Estimates for ideal, clean interfaces

We ran estimated r2SCAN+rVV10 on Sm$_{2}$O$_{2}$Te(103) [I4/mmm] on top of LiAlSi(110) [F$\bar{4}$3m] and found that its work of separation is 1.05 J/m².
We ran estimated r2SCAN+rVV10 on NiSb$_{2}$(110) [Pnnm] on top of Hf$_{2}$Ge(211) [I4/mcm] and found that its work of separation is 2.69 J/m².
We ran estimated r2SCAN+rVV10 on ZrRh$_{3}$(110) [Pm$\bar{3}$m] on top of Nb$_{3}$B$_{2}$(110) [P4/mbm] and found that its work of separation is 5.05 J/m².
We ran estimated r2SCAN+rVV10 on TiAl$_{3}$(001) [I4/mmm] on top of ZrB$_{12}$(100) [Fm$\bar{3}$m] and found that its work of separation is 4.58 J/m².
We ran estimated r2SCAN+rVV10 on I4/mmm TiAl3(001) on Fm-3m YSe(100) and found that its work of separation is 1.56 J/m².
We ran estimated r2SCAN+rVV10 on PdGa(110) [P2$_{1}$3] on top of Ag(110) [Fm$\bar{3}$m] and found that its work of separation is 2.29 J/m².
When LaMg(100) [Pm$\bar{3}$m] on top of TiAl$_{3}$(001) [I4/mmm] is calculated with estimated r2SCAN+rVV10, the work of separation is 2.54 J/m².
When Fm-3m K2SnCl6(111) on P3121 BaZnO2(10-10) is calculated with estimated r2SCAN+rVV10, the work of separation is 0.55 J/m².
When Pnma Cr3C(011) on Fm-3m HfB12(100) is calculated with estimated r2SCAN+rVV10, the work of separation is 5.16 J/m².
When CrB(021) [Cmcm] on top of OsP$_{2}$(010) [Pnnm] is calculated with estimated r2SCAN+rVV10 (remark: this method failed a lab check: work of separation), the work of separation is 4.59 J/m².
When MoP(10$\bar{1}$1) [P$\bar{6}$m2] on top of CaCN$_{2}$(01$\bar{1}$2) [R$\bar{3}$m] is calculated with estimated r2SCAN+rVV10 (remark: this method failed a lab check: work of separation), the work of separation is 0.95 J/m².
We ran estimated r2SCAN+rVV10 on PrPt$_{2}$(110) [Fd$\bar{3}$m] on top of Y$_{3}$Ge$_{4}$(001) [Cmcm] and found that its work of separation is 2.96 J/m².
When NdMg$_{2}$(111) [Fd$\bar{3}$m] on top of ScRh$_{3}$(111) [Pm$\bar{3}$m] is calculated with estimated r2SCAN+rVV10, the work of separation is 3.13 J/m².
We ran estimated r2SCAN+rVV10 on YZn(100) [Pm$\bar{3}$m] on top of HfO$_{2}$(111) [Fm$\bar{3}$m] (remark: this method failed a lab check: work of separation) and found that its work of separation is 1.59 J/m².
We ran estimated r2SCAN+rVV10 on TaGe$_{2}$(0001) [P6$_{2}$22] on top of SiO$_{2}$(101) [P4$_{1}$2$_{1}$2] (remark: this method failed a lab check: work of separation) and found that its work of separation is 2.59 J/m².
We ran estimated r2SCAN+rVV10 on SrHg(100) [Pm$\bar{3}$m] on top of InGaAs$_{2}$(001) [P$\bar{4}$m2] [zincblende (100)] (remark: this method failed a lab check: work of separation) and found that its work of separation is 1.81 J/m².
We ran estimated r2SCAN+rVV10 on CoAl(100) [Pm$\bar{3}$m] on top of MgGeAs$_{2}$(110) [I$\bar{4}$2d] (remark: this method failed a lab check: work of separation) and found that its work of separation is 3.83 J/m².
We ran estimated r2SCAN+rVV10 on InSbS$_{3}$(001) [Pnma] on top of Ag$_{2}$ZnSnS$_{4}$(110) [I$\bar{4}$2m] and found that its work of separation is 0.27 J/m².
When NbGa$_{3}$(101) [I4/mmm] on top of Sn(100) [I4$_{1}$/amd] is calculated with estimated r2SCAN+rVV10, the work of separation is 1.85 J/m².
We ran estimated r2SCAN+rVV10 on C2/m Pt3Si(10-1) on Fm-3m ScAs(100) and found that its work of separation is 1.9 J/m².
We ran estimated r2SCAN+rVV10 on Hf$_{2}$Te(001) [C2/m] on top of UO$_{2}$F$_{2}$(0001) [R$\bar{3}$m] (remark: this method failed a lab check: work of separation) and found that its work of separation is 1.11 J/m².
We ran estimated r2SCAN+rVV10 on FePt(001) [P4/mmm] on top of ZrCoBi(100) [F$\bar{4}$3m] (remark: this method failed a lab check: work of separation) and found that its work of separation is 3.2 J/m².
When Fe$_{3}$C(010) [Pnma] on top of CaI$_{2}$(0001) [P$\bar{3}$m1] is calculated with estimated r2SCAN+rVV10 (remark: this method failed a lab check: work of separation), the work of separation is 0.08 J/m².
When NiMnSb(100) [F$\bar{4}$3m] on top of BaAgP(10$\bar{1}$0) [P6$_{3}$/mmc] is calculated with estimated r2SCAN+rVV10 (remark: this method failed a lab check: work of separation), the work of separation is 1.66 J/m².
When ZrGe$_{2}$(010) [Cmcm] on top of PdCu$_{3}$(111) [Pm$\bar{3}$m] is calculated with estimated r2SCAN+rVV10, the work of separation is 3.08 J/m².
When PtSn$_{2}$(111) [Fm$\bar{3}$m] on top of LaOF(101) [P4/nmm] is calculated with estimated r2SCAN+rVV10 (remark: this method failed a lab check: work of separation), the work of separation is 0.6 J/m².
We ran estimated r2SCAN+rVV10 on TaRu(101) [P4/mmm] on top of MnIr(112) [P4/mmm] and found that its work of separation is 4.53 J/m².
When Mo(100) [Im$\bar{3}$m] on top of Os(10$\bar{1}$0) [P6$_{3}$/mmc] is calculated with estimated r2SCAN+rVV10, the work of separation is 5.83 J/m².
We ran estimated r2SCAN+rVV10 on ScAl$_{3}$(110) [Pm$\bar{3}$m] on top of Co$_{2}$Si(101) [Pnma] and found that its work of separation is 3.94 J/m².
When Li(100) [Im$\bar{3}$m] on top of NbIr(101) [P4/mmm] is calculated with estimated r2SCAN+rVV10, the work of separation is 2.04 J/m².
When Immm V3B4(001) on P4/ncc Sr3SiO5(101) is calculated with estimated r2SCAN+rVV10 (remark: this method failed a lab check: work of separation), the work of separation is 1.67 J/m².
We ran estimated r2SCAN+rVV10 on Sc$_{2}$C(10$\bar{1}$0) [P$\bar{3}$m1] on top of Nb$_{3}$Pt(110) [Pm$\bar{3}$n] and found that its work of separation is 3.5 J/m².